Values estimated by a neural network for real and hypothetical materials (not simulated directly):

Calculations on Cs3Li2Al3TiF18 (space group R3m, No. 160) with ML-r²SCAN yield a ΔEf of -3.64 eV/atom.
With an ML model of a dielectric-dependent hybrid+SOC, we obtain for the CaGe0.5Sn0.5O3/YScO3 interface on KNbO3(001) (remark: this method failed a lab check) a CBO (YScO3 relative to CaSn0.5Ge0.5O3) of 2.96 eV.